Surrogate-model predictions

Formula; Space group; Case; Theory; Remark; Result
alpha-Al2O3; R-3c; vacancy of O next to interstitial Cu; surrogate HSE06 hybrid DFT; -; binding energy (positive if they attract) (v_O(0) + Cu_i(-1) → v_O–Cu_i(-1)) 2.73 eV
2H-tungsten(IV) sulfide; -; W-site C paired with W-site Mn; ML-estimated HSE06 hybrid DFT; -; binding energy (positive if they attract) (C_W(-1) + Mn_W(0) → C_W–Mn_W(-1)) 0.53 eV
hafnium(IV) oxide; No. 29; Hf-site Y paired with interstitial Cu; surrogate HSE06 hybrid DFT; shallow levels aren't counted; transition level above valence band (-2/-4) 6 eV
alpha-gallium mononitride; -; N monovacancy paired with interstitial vanadium; surrogate HSE06 hybrid DFT; -; binding energy (positive if they attract) (v_N(+1) + vanadium_i(+3) → v_N–vanadium_i(+4)) -0.84 eV
GaAs; F-43m; Co migration by the interstitial mechanism, zinc-blende, charge 0; ML-predicted HSE06 hybrid DFT; -; migration barrier 0.28 eV
hexagonal lanthanum sesquioxide; No. 164; La-site Zr paired with interstitial Cl; ML-estimated HSE06 hybrid DFT; -; binding energy (positive if they attract) (Zr_La(+1) + Cl_i(+2) → Zr_La–Cl_i(+3)) 0.37 eV
zinc blende boron nitride; -; N-site C paired with interstitial Ni; estimated HSE06 hybrid DFT; shallow levels aren't counted; transition level above valence band (+1/0) 1.89 eV
ordered Hf0.5Zr0.5O2; No. 7; O-site As paired with Hf-site Ga, chemically ordered alloy; ML-HSE06 hybrid DFT; -; binding energy (positive if they attract) (As_O(-1) + Ga_Hf(-3) → As_O–Ga_Hf(-4)) 0.28 eV
disilicon dinitride oxide; No. 36; Si-site Li paired with antisite N on the O sublattice; estimated HSE06 hybrid DFT; -; binding energy (positive if they attract) (Li_Si(-1) + N_O(-1) → Li_Si–N_O(-2)) 0.81 eV
rock salt zirconium(III) nitride; -; migration of the Ga_Zr–V_Zr pair; ML-estimated r2SCAN meta-GGA; -; migration barrier 3.72 eV
tetragonal zirconium(IV) oxide; -; Ga interstitial migration, q = -1; ML-predicted r2SCAN meta-GGA; -; migration barrier 1.19 eV
diamond cubic elemental silicon; -; substitutional S paired with interstitial Cu; surrogate HSE06 hybrid DFT; shallow levels aren't counted; transition level above valence band (+1/0) 0.83 eV
4H-carborundum; No. 186; C-site P paired with interstitial Ni; ML-HSE06 hybrid DFT; shallow levels aren't counted; transition level above valence band (+1/0) 2.46 eV
wurtzite aluminium nitride; -; Al-site P paired with Al-site Zr; surrogate HSE06 hybrid DFT; shallow levels aren't counted; transition level above valence band (+3/+1) 3.03 eV
alpha-quartz silicon(IV) oxide; No. 154; Si-site Be paired with Si-site Cd; ML-estimated HSE06 hybrid DFT; shallow levels aren't counted; transition level above valence band (-2/-3) 4.52 eV
carbon; No. 227; substitutional Sn paired with interstitial Cu; ML-estimated HSE06 hybrid DFT; -; binding energy (positive if they attract) (Sn_C(0) + Cu_i(0) → Sn_C–Cu_i(0)) 0.05 eV